Machine-learning estimates, not calculations

{"formula": "rutile TiO2", "case": "B on Ti's site next to C on O's site", "xc": "ML-predicted HSE06", "fixed-charge binding energy for B_Ti(-1) + C_O(+4) → B_Ti–C_O(+3) [eV]": 2.31}
{"formula": "hexagonal La2O3", "sg": "P-3m1", "case": "one Zn atom in place of a host La atom immediately neighbouring the Cr interstitial", "xc": "surrogate HSE06", "complex binding energy, Zn_La(-1) + Cr_i(+3) → Zn_La–Cr_i(+2) [eV]": 1.56}